Estimates, from a fitted model

# ML-estimated volume per atom [Å³]; ML-estimated enthalpy of formation ΔH_f [eV per atom]; ML-estimated melting point [K]
Co<sub>0.42</sub>Fe<sub>0.58</sub>Sb<sub>2</sub>O<sub>4</sub>F<sub>0.49</sub> = 14.95 -1.5 1105
Au<sub>0.92</sub>Br<sub>0.08</sub> = 17.98 0.00 1135
Cr<sub>2</sub>SrS<sub>4</sub> = 19.70 -1.3 1658
AuZn<sub>5</sub> = 15.35 -0.15 819
Rb<sub>4</sub>C<sub>2</sub>S<sub>4</sub>PH<sub>8</sub>F = 18.49 -0.71 586
SrSm2MgO5 = 13.81 -3.5 2163
Bi<sub>4</sub>ZnNa<sub>2</sub>Se<sub>8</sub> = 26.9 -0.57 1010
Mg<sub>3</sub>LaAs<sub>3</sub> = 24.3 -1.0 1618
As<sub>2</sub>C<sub>12</sub>S<sub>2</sub>F<sub>21</sub> = 13.86 -1.2 301
H4PbBr3N = 18.79 -0.64 571
Zr<sub>2</sub>LaSi = 24.1 -0.58 1793
C<sub>5</sub>PdIO<sub>5</sub> = 18.37 -0.57 583
CsTaBiO3 = 20.1 -2.2 1365
CdNi<sub>2</sub>CsB<sub>2</sub>O<sub>6</sub>F = 12.89 -2.1 1529
Pb<sub>4</sub>CrLa<sub>2</sub>O<sub>10</sub> = 17.28 -2.1 1330
NbSi = 15.33 -0.64 2428
Cu<sub>3</sub>S = 14.15 -0.15 1118
DyGa<sub>3</sub>B<sub>4</sub>O<sub>12</sub> = 9.54 -2.7 1543
CoFe<sub>4</sub>KBr<sub>3</sub>O<sub>6</sub> = 17.93 -1.5 1207
Tb<sub>2</sub>ZnSe<sub>4</sub> = 26.6 -1.7 1642
Au<sub>3</sub>GaEu = 20.3 -0.60 1162
Nb2GeO6 = 12.20 -2.5 1547
RbYbBr3 = 35.7 -2.2 1006
ZrB1.84Si0.16 = 10.69 -1.0 3175